Q: What does ML-r2SCAN+rVV10 and r2SCAN give for the hafnium tungsten molybdenum oxide HfWMoO8 (#156)?
A: The highest polar longitudinal frequency is 1049 cm-1.

Q: What does ML-r2SCAN+rVV10 give for Cu<sub>3</sub>WSe<sub>5</sub> (P3)?
A: The lowest plasma frequency is 0.8 eV.

Task: estimate the ML-r²SCAN result for Sr2Mg2Ru (I4/mmm).
Answer: interband ε2 (1.25 eV) 20

Task: estimate the ML-r²SCAN result for Na<sub>6</sub>LaCeHf<sub>4</sub>Nb<sub>4</sub>O<sub>24</sub> (P-1).
Answer: hole mass (along c) 23 m_e

Q: What does ML-r2SCAN+rVV10 shifted to the HSE06 gap give for Rb3SiPo3 (C2/m)?
A: The refractive index at 589 nm is 2.8.

Task: estimate the ML-r2SCAN+U and HSE06 result for Ta(TcO<sub>4</sub>)F (C2/c).
Answer: ionic permittivity 25

Task: estimate the ML-r2SCAN+rVV10 result for LaYGeSe (R3m).
Answer: daylight through a 10 nm film 47 %

Task: estimate the ML-r2SCAN+rVV10 result for Ni<sub>2</sub>WSe<sub>4</sub> (I-42m).
Answer: largest spin moment within a sphere 0.7 μB

Q: What does ML-r2SCAN with HSE06 band edges give for a H interstitial defect (H<sub>i</sub>) in BP (P6<sub>3</sub>mc) (at the defect's most favorable μ limit) (remark: further charges may be stable)?
A: The formation energy with Fermi level at valence band top (charge +1) is 2.5 eV.

Q: What does ML-r²SCAN give for Y20AlFe3Co5Ru6 (I4/mcm)?
A: The Debye temperature is 258 K.

Q: What does ML-r²SCAN give for La3Hf3Ni11P10 (P3)?
A: The elastic constant (C12) is 108 GPa.

Task: estimate the ML-r2SCAN+U result for MnP<sub>2</sub>Te<sub>2</sub>O<sub>10</sub> (P-1) (calculated at 300 K).
Answer: heat capacity weighted anharmonic linewidth percent of frequency 2.7

Task: estimate the ML-r²SCAN result for BaLa<sub>2</sub>Pt (R3m).
Answer: interband ε2 (5 eV) 4.8

Task: estimate the ML-r2SCAN + spin-orbit coupling result for Cs<sub>2</sub>AgPaS<sub>4</sub> (P2/m).
Answer: conduction spin splitting coefficient α 0.000 eV Å

Task: estimate the ML-r²SCAN result for V<sub>2</sub>Ga<sub>9</sub>In (P4/mmm).
Answer: highest plasma frequency 4.0 eV

Task: estimate the ML-r²SCAN result for La<sub>2</sub>CaIn<sub>2</sub> (Immm).
Answer: density 5.4 g/cm³